Estimates only: a machine-learned model predicted what each named method would give, and no value below is a calculation or measurement. Some random noise has been added.

The ML-r2SCAN number for the energy of segregation (dopant at the optimal interface site minus dopant in the semiconductor) of substitutional Se on the Si site at the boundary between Si(001) and a film of HfGe2 (remark: an idealized interface) is -2.3 eV.
Note that the ML-HSE06 binding energy (drop in energy from two distant neutral defects to one neutral pair) for the nearest-neighbour configuration of Sb at a site normally held by B and an empty B lattice site in cubic BN is 6.0 eV.
Our ML-HSE06 estimate of the pair binding energy (energy of the isolated neutral defects minus that of the neutral pair) for a pair of adjacent defects in rutile TiO2 comprising O at an interstitial site and the Ti monovacancy is 2.8 eV.
The ML-HSE06 binding energy (energy released when two neutral defects form a neutral pair) for the Ge-on-Sn substitution in the first coordination shell of a single Zr interstitial in litharge-type SnO is 0.7 eV.
Here the energy of segregation (dopant at the optimal interface site minus dopant in the semiconductor) for Pd at an interstitial site placed at the Sr (fcc)-on-Si(111) interface (remark: an idealized interface) is given by ML-r2SCAN as -2.20 eV.
For a vacancy whose nearest neighbours include one C in Ge after capturing one Al atom in an interstitial position, the incremental binding energy (separate cluster and interstitial minus the combined complex, all neutral) at the ML-HSE06 level of theory is about 6.4 eV.
